Al4Er4O11 (No. 1) / ML-r2SCAN / unsigned hydrostatic piezo coefficient dh: 0.98 pC/N